ML-r2SCAN+rVV10 predicts that amorphous SiBC (atomic ratio Si:B:C = 73:23:4, 2.264 g/cm3) (remark: a learned potential made the glass) has a Young's modulus of 126 GPa.
ML-r2SCAN+rVV10 gives amorphous Ti-B-Si-O-N (cation ratio Ti:B:Si = 76:12:12, N/(N+O) = 0.3) (remark: a learned potential made the glass) a Young's modulus of 137 GPa.